Learned estimates of DFT results for known or invented materials (not first-principles results).

We ran ML-DFT (r2SCAN) on a stack with a mixed oxide of silver (50%) and neodymium (50%) between amorphous SiO$_2$ and amorphous HfO$_2$ (remark: a learned potential made the glass; this method failed a lab check; the HfO2 is largely crystalline) and found that its V$_t$ shift is -0.855 V.